tetragonal Sr4As2Te (I-42d, #122) by ML-r2SCAN+rVV10 => energy of the next conduction band above the lowest one 0.02 eV
Ba7Sr4Be2Zn3O16 (P-1) by ML-DFT (r2SCAN) => energy of the next conduction band above the lowest one 0.44 eV
trigonal Ca2(BO3)Br (P-3m1, #164) by ML-DFT (r2SCAN) => energy of the next conduction band above the lowest one 0.91 eV
rhombohedral HgGa4P4Te (R3m, #160) by ML-DFT (r2SCAN) => energy of the next conduction band above the lowest one 0.35 eV
monoclinic RbKAgP (P2_1/m, #11) by ML-r2SCAN+rVV10 => energy of the next conduction band above the lowest one 0.45 eV
monoclinic KPb2P5O15 (Pc, #7) by ML-DFT (r2SCAN) => energy of the next conduction band above the lowest one 0.06 eV
Nd2MnTiO6 (P21/c) by ML-DFT (r2SCAN) => energy of the next conduction band above the lowest one 0.01 eV
Ba(HSO3)2 (P-1) by ML-r2SCAN+rVV10 => energy of the next conduction band above the lowest one 0.20 eV
orthorhombic Bi2Te2O9 (Pbcn, #60) by ML-DFT (r2SCAN) => energy of the next conduction band above the lowest one 0.27 eV
tetragonal FrAuO2 (P4/mbm, #127) by ML-r2SCAN+rVV10 => energy of the next conduction band above the lowest one 0.17 eV
monoclinic MnSb(PO4)2 (C2/m, #12) by ML-DFT (r2SCAN) => energy of the next conduction band above the lowest one 2.48 eV
triclinic PdC6As4H8Cl2 (P-1, #2) by ML-r2SCAN+rVV10 => energy of the next conduction band above the lowest one 0.64 eV
monoclinic PdIF (P2_1/c, #14) by ML-r2SCAN+rVV10 => energy of the next conduction band above the lowest one 0.04 eV
monoclinic C11H22ClNbO2 (P2_1, #4) by ML-r2SCAN+rVV10 => energy of the next conduction band above the lowest one 0.00 eV
rhombohedral Li2RbScCl6 (R-3, #148) by ML-r2SCAN+rVV10 => energy of the next conduction band above the lowest one 0.01 eV
monoclinic RbLiSnS2 (C2/m, #12) by ML-r2SCAN+rVV10 => energy of the next conduction band above the lowest one 0.73 eV
Na4CdZnSi4Se12 (P-1) by ML-DFT (r2SCAN) => energy of the next conduction band above the lowest one 0.21 eV
tetragonal Rb2KSr2F7 (I4/mmm, #139) by ML-DFT (r2SCAN) => energy of the next conduction band above the lowest one 1.28 eV
CuZnSc2GaO6 (P2/m) by ML-DFT (r2SCAN) => energy of the next conduction band above the lowest one 0.87 eV
monoclinic KPN2 (C2/c, #15) by ML-DFT (r2SCAN) => energy of the next conduction band above the lowest one 0.82 eV
CuScS2 (P1) by ML-DFT (r2SCAN) => energy of the next conduction band above the lowest one 0.38 eV
Nb2CoIrGe2 (Pm) by ML-DFT (r2SCAN) => energy of the next conduction band above the lowest one 0.01 eV
monoclinic Ba9B60O20 (C2, #5) by ML-DFT (r2SCAN) => energy of the next conduction band above the lowest one 0.57 eV
rhombohedral TlVPbWS8 (R-3c, #167) by ML-r2SCAN+rVV10 => energy of the next conduction band above the lowest one 0.05 eV
orthorhombic MgBeCl4 (Cmcm, #63) by ML-r2SCAN+rVV10 => energy of the next conduction band above the lowest one 0.59 eV
C3H14F2N2O13Se2Ce2 (P21) by ML-r2SCAN+rVV10 => energy of the next conduction band above the lowest one 0.00 eV
ScV2O6(IO3) (P-1) by ML-DFT (r2SCAN) => energy of the next conduction band above the lowest one 0.05 eV
orthorhombic Ag2BaSiS4 (Pmn2_1, #31) by ML-DFT (r2SCAN) => energy of the next conduction band above the lowest one 0.73 eV
cubic Zn2Hf3S8 (P4_332, #212) by ML-DFT (r2SCAN) => energy of the next conduction band above the lowest one 0.25 eV
monoclinic NaTlF2 (P2_1/m, #11) by ML-DFT (r2SCAN) => energy of the next conduction band above the lowest one 0.65 eV
orthorhombic C5H4BrNO (Fdd2, #43) by ML-r2SCAN+rVV10 => energy of the next conduction band above the lowest one 0.00 eV
triclinic Na2Li2TiO4 (P-1, #2) by ML-DFT (r2SCAN) => energy of the next conduction band above the lowest one 0.85 eV